Rough figures, taken from calculations and perturbed at random

The N–vacancy complex (N_O–V_Al) in theta-Al2O3 (C2/m) was studied in approximate HSE (remark: N_O–v_Al(+4) may not be converged; N_O–v_Al can rearrange into a lower defect; the host may rearrange around v_Al(+1)), where its binding energy (N_O³⁺ + V_Al⁺ → (N_O–V_Al)⁴⁺, > 0 is attractive) equals 6.8 eV. N on O's site next to Zn on Ga's site in InGaZnO4 (P2/m) (an ordered alloy) was studied in approximate HSE (remark: the host may rearrange around N_O–Zn_Ga(+4); N_O–Zn_Ga(+4) may not be converged; N_O(+4) may not be converged), where its binding energy (N_O⁴⁺ + Zn_Ga⁰ → (N_O–Zn_Ga)⁴⁺, > 0 is attractive) equals 1.4 eV.